{"formula": "BaIr3Si2", "sg": "Imma, no. 74", "xc": "ML-r²SCAN", "ε″ (interband, 1.25 eV)": 17}
{"formula": "YTaSi2Mo4O14", "sg": "I4/mmm, no. 139", "xc": "ML-r²SCAN", "bandgap pressure coefficient α_P [meV/GPa]": -4}
{"formula": "Sc2TeO", "sg": "R-3m, no. 166", "xc": "ML-r²SCAN", "C13 [GPa]": 63}
{"formula": "Sr3AgGa", "sg": "P2_1/m, no. 11", "xc": "ML-r²SCAN", "hydrostatic bulk modulus [GPa]": 23}